Note: every value here is a machine-learned estimate of the named method's result; none was calculated or measured. Some random noise has been added.

Estimated r2SCAN | the gallium(010)/magnesium fluoride (110) stack with 1.3e15 carbon atoms per square centimetre between the layers (remark: not checked against measurements) | interfacial work of separation (both surfaces relaxed, impurity retained by the one that binds it more strongly) | 0.09 J/m²
At the estimated r²SCAN+rVV10 level, the impurity-modified work of separation for ruthenium aluminide (110) bonded to lanthanum aluminate (10-14) with 9.9 atoms of boron per square nanometre in between (remark: this method failed a lab check: a work of adhesion's change between two substrates) is 1.9 J/m².
The estimated r²SCAN+rVV10 data give the impurity-modified work of separation for the ruthenium(0001)/strontium fluoride (110) interface after the addition of 7.5 atoms of silicon per square nanometre (remark: this method failed a lab check: a work of adhesion's change between two substrates) as about 0.6 J/m².
Using estimated r2SCAN, we find that the work of separation (relaxed separated slabs minus the joined interface, per unit area, with the impurity on its preferred side) for rhodium(001)/quartz-structured silica(0001) with carbon at a coverage of 0.53 ML between film and substrate (remark: not checked against measurements) is 0.1 J/m².
As for gold(001)/scandium diboride (10-11) with 11.5 fluorine atoms per square nanometre between film and substrate (remark: not checked against measurements), the work of adhesion (energy per area to part the interface into relaxed surfaces, leaving the impurity where the energy is lower) with estimated r2SCAN comes out at about 0.03 J/m².
For Cu₃Au(111) in contact with Co-terminated cobalt monosilicide (111) across an interface containing nitrogen at 3.0 atoms per nm² (remark: this method has passed no lab check, and failed one on pairs that react), the work of separation expected from estimated r²SCAN+rVV10 is about 1.9 J/m².
Estimated r²SCAN+rVV10 puts the impurity-modified work of separation for the osmium(0001)-on-B-terminated titanium diboride (0001) interface carrying 5.4e14 atoms/cm² of oxygen (remark: this method has passed no lab check, and failed one on pairs that react) at 1.6 J/m².
For the chromium(110)/lead tungstate (101) junction incorporating 5.6e14 chromium atoms per square centimetre (remark: this method failed a lab check: a work of adhesion's change between two substrates), estimated r²SCAN+rVV10 gives the work of separation after relaxation as 1.7 J/m².
Estimated r2SCAN | copper(111) on corundum-structured indium oxide (01-12) with chlorine impurities at 2.4e14 cm⁻² where the two meet (remark: not checked against measurements) | relaxed work of separation (impurity left on the energetically preferred surface) | 0.5 J/m²
The short answer is that the estimated r²SCAN+rVV10 relaxed work of adhesion for copper(111)/yttrium tantalate (010) with carbon at a coverage of 1/4 ML between film and substrate (remark: this method failed a lab check: a work of adhesion's change between two substrates) is 0.4 J/m².
